A fitted model's guesses for real and hypothetical materials (not simulated directly):

When the InₓGa₁₋ₓAs (x = 0.5625)/CdₓMg₁₋ₓSe (x = 0.1875) heterojunction on a (001) InP substrate is calculated with ML-HSE06 + SOC, the predicted bandgap of the second layer is 2.98 eV.